Ag2HgIn (Pmmn) by ML-DFT (r2SCAN) → elastic constant (C12) 60 GPa
tetragonal YGa$_{2}$B$_{2}$Rh$_{6}$ (P4/mmm, no. 123) by ML-DFT (r2SCAN) → resistivity times mean free path 22.0 ×10⁻¹⁶ Ω m²
orthorhombic BiCaO$_{2}$Br (Cmcm, no. 63), at a temperature of 300 K by ML-DFT (r2SCAN) → isochoric heat capacity 1.83 MJ/(m³ K)
tetragonal Au$_{4}$Zn$_{3}$IrCa$_{2}$ (P$\bar{4}$m2, no. 115) by ML-DFT (r2SCAN) → interband ε2 (0.75 eV) 59
rhombohedral Al$_{7}$Pd$_{2}$Hf$_{3}$ (R$\bar{3}$m, no. 166) by ML-DFT (r2SCAN) → interband ε2 (1 eV) 30.7
tetragonal Bi$_{3}$Sn$_{2}$Ga$_{3}$Zn$_{4}$Ca$_{6}$S$_{2}$ (I4mm, no. 107) by ML-r²SCAN+rVV10 → least unscreened plasma energy over polarisations 0.47 eV
rhombohedral PtLa$_{2}$Te (R$\bar{3}$m, no. 166) by ML-r²SCAN+rVV10 → reflectance (650 nm) 23.3 %
tetragonal IrCo$_{3}$La$_{2}$As$_{4}$ (P$\bar{4}$m2, no. 115) by ML-DFT (r2SCAN) → absorption of a small sphere in water (400 to 700 nm) 15.5 μm²/μm³
trigonal SnGaO$_{3}$ (P$\bar{3}$1m, no. 162) by ML-r²SCAN shifted to the HSE06 gap → onset of direct absorption at 1 per μm 2.97 eV
tetragonal AcYNa$_{2}$F$_{8}$ (I$\bar{4}$m2, no. 119) by ML-DFT (r2SCAN) → strongest infrared line's intensity 946 km/mol
tetragonal Al$_{2}$MgC$_{2}$ (P$\bar{4}$, no. 81) by ML-DFT (r2SCAN) → birefringence 0.094
orthorhombic Zn$_{4}$Y (Cmcm, no. 63) by ML-DFT (r2SCAN) → reflectance (550 nm) 53.2 %